Estimates, from a fitted model

Columns: ML-estimated refractive index; ML-estimated shear modulus [GPa]; ML-estimated bandgap [eV]; ML-estimated atomic volume [Å³]
K2AgAsCl6 | 1.9 8.8 2.80 27.4
Nd2Dy3Y5Rh2O18 | 2.2 75 2.33 13.14
LiCdScF6 | 1.5 30.2 8.16 12.21
Li2FeI2Br2 | 1.9 8.1 2.89 28.2
Na5ZrF9 | 1.4 24.6 8.88 13.08
Zr3NaTbCo3F22 | 1.5 28.2 4.33 13.98
Ti3Ni7O12F2 | 2.2 76 2.82 10.22
LaAgTe2 | 3.4 21.2 1.18 30.2
Sr3Al2Ge3O12 | 1.8 81 5.32 11.98
Sr2MnP2(H2O5)2 | 1.6 32.8 5.37 10.86
Rb3Sc0.24Sb1.76Br9 | 2.1 7.1 2.35 36.4
CsAuC2N2 | 1.7 7.0 3.81 25.8
Nd2B5F21 [P41212] | 1.4 17.4 10.53 13.30
KCuI3 | 1.7 5.8 1.60 36.7
SnGe3H2O9 | 1.7 40.6 4.59 11.50
BaTl2ClF3 | 1.8 11.9 4.26 22.9
Tl0.8Sb1.2SeTe2 | 4.3 13.4 0.44 30.9
BaTa2O6 [C2221] | 2.1 74 3.75 13.72
BaS3Sn | 2.7 27.6 1.69 24.7
NaO3F | 1.5 11.9 2.77 12.98
MnSbO2Cl | 2.1 22.2 3.02 17.63
CuTe6Se13 | 4.2 13.0 1.01 27.4
SrTb2FeO5 | 2.1 65 1.91 13.39
RbSrBr3(H2O)2 | 1.7 8.9 5.79 19.30
(NH4)2PtBr6 | 2.0 7.1 2.07 16.48
KV2BO6 | 1.9 38.8 1.90 12.72
K2Sr2Se3O12 | 1.6 19.6 4.72 15.81
Al0.13Ga0.87As [F-43m] | 3.4 45.3 1.57 22.6
PtF2 | 2.0 24.1 2.64 13.64
CuN2O2Cl4F12 | 1.5 5.4 2.93 15.30
K2Zn2(TeO4)3 | 1.8 42.0 3.11 13.99
Fe2(TeO4)3 [R-3] | 2.2 69 2.24 12.01